Estimated by a model fitted to DFT

| compound | theory | remark | work of separation [J/m²] |
|---|---|---|---|
| HfW2(100)/titanium hydride (101) | surrogate r2SCAN+rVV10 | - | 3.26 |
| Pn-3m Cu2O(111) on P63/mmc MgMoN2(10-10) | surrogate r2SCAN+rVV10 | - | 1.58 |
| P42/n Hf3Ge(110) on Pnma NdRhO3(100) | surrogate r2SCAN+rVV10 | this method failed a lab check: work of separation | 5.57 |
| lithium(110)/lanthanum copper oxysulfide (101) | surrogate r2SCAN+rVV10 | this method failed a lab check: work of separation | 1.27 |
| Fd-3m YIr2(110) on Fm-3m YB12(110) | surrogate r2SCAN+rVV10 | - | 5.34 |
| dizirconium silicide (211)/thulium(10-10) | surrogate r2SCAN+rVV10 | - | 2.75 |
| platinum(110)/Ti5Te4(110) | surrogate r2SCAN+rVV10 | - | 2.63 |
| sodium hydride (100)/ruthenium ditelluride (100) | surrogate r2SCAN+rVV10 | - | 0.35 |
| Hf5Ge3(10-10)/orthorhombic perovskite barium titanate (010) | surrogate r2SCAN+rVV10 | this method failed a lab check: work of separation | 2.5 |
| Nb3Au(100)/A15 tungsten(111) | surrogate r2SCAN+rVV10 | - | 5.57 |
| calcium(111)/AlInP2(100) [zincblende (110)] | surrogate r2SCAN+rVV10 | this method failed a lab check: work of separation | 1.84 |
| Cmcm Zr3AlN(021) on P63/mmc Cd(10-11) | surrogate r2SCAN+rVV10 | - | 2.59 |
| magnesium oxide (100)/indium disilicate (010) | surrogate r2SCAN+rVV10 | - | 1.26 |
| Co2MnSi(110)/Y2BiO2(101) | surrogate r2SCAN+rVV10 | - | 1.5 |
| MgMoN2(0001)/manganese phosphorus trisulfide (001) | surrogate r2SCAN+rVV10 | - | 0.97 |
| bismuth(01-12)/platinum(111) | surrogate r2SCAN+rVV10 | - | 2.61 |
| P-43m Cu3TaS4(110) on P63mc GaN(11-20) | surrogate r2SCAN+rVV10 | - | 0.87 |
| Fm-3m Rh(100) on Pnma YF3(010) | surrogate r2SCAN+rVV10 | this method failed a lab check: work of separation | 0.52 |
| RbTmS2(0001)/aluminum carbide (0001) | surrogate r2SCAN+rVV10 | - | 0.21 |
| VTc(110)/nickel disilicide (110) | surrogate r2SCAN+rVV10 | - | 4.28 |
| indium phosphide (100)/strontium chloride (111) | surrogate r2SCAN+rVV10 | - | 0.32 |
| PtSn2(111)/zirconium monotelluride (10-10) | surrogate r2SCAN+rVV10 | - | 0.59 |
| Cu15Si4(100)/AuZn(100) | surrogate r2SCAN+rVV10 | - | 2.7 |
| holmium(0001)/Ta5B6(010) | surrogate r2SCAN+rVV10 | - | 4.23 |
| P-3m1 Zr5Te6(11-20) on R-3m KTbS2(0001) | surrogate r2SCAN+rVV10 | this method failed a lab check: work of separation | 0.37 |
| Fm-3m TaC(100) on R-3m Sb2Te3(0001) | surrogate r2SCAN+rVV10 | this method failed a lab check: work of separation | 0.69 |
| ruthenium aluminide (110)/Co2AlSi2(0001) | surrogate r2SCAN+rVV10 | - | 3.87 |
| Cu2ZnSiTe4(001)/NaMgAs(101) | surrogate r2SCAN+rVV10 | - | 0.62 |
| P6222 TaGe2(10-10) on F-43m InP(110) | surrogate r2SCAN+rVV10 | this method failed a lab check: work of separation | 1.61 |
| aluminum arsenide (110)/AlInAs2(001) [zincblende (100)] | surrogate r2SCAN+rVV10 | - | 0.82 |
| trinickel diselenide (10-11)/molybdenum trioxide (100) | surrogate r2SCAN+rVV10 | this method failed a lab check: work of separation | 0.59 |
| Ta2Se3(10-1)/vanadium phosphide (10-10) | surrogate r2SCAN+rVV10 | - | 0.52 |